## ErH2 contact on β-Ga2O3(001)
ML-r2SCAN with HSE06 band edges results
remark: this method failed a lab check; 4f levels left out
Schottky barrier Φn: -0.14 eV

## As4CdMgSn2 (I-4), N_As
ML-DD-RSH-CAM results
remark: further charges may be stable
acceptor ionization energy (0/-): 1.09 eV

## Cu4S6SiSn (Pc)
ML-HSE06 results
estimated band gap: 1.49 eV

## Ag2AlGe2HgSTe4 (C2/m), V_Te
ML-r2SCAN+rVV10 with HSE06 band edges results
remark: further charges may be stable
acceptor ionization energy (0/-): 0.50 eV

## a-(HfO2)0.767(Ta2O5)0.163(SiO2)0.07
ML-r2SCAN with HSE06's shift results
remark: a learned potential made the glass; this method failed a lab check
estimated Tauc bandgap Eg: 4.98 eV

## Cs2NaInBr6 (R-3m), at 300 K
ML-r2SCAN+rVV10 results
isotope-pure lattice thermal conductivity (LTC): 0.38 W m-1 K-1

## amorphous Al2O3 covered by largely disordered Al3Ir
ML-r2SCAN results
remark: a learned potential made the glass
unrelaxed work of adhesion: 2.31 J/m²

## Ge with an amorphous AlSmO3 overlayer
ML-r2SCAN with hybrid band edges results
remark: a learned potential made the glass; this method failed a lab check; 4f levels left out
electron tunneling barrier: 2.80 eV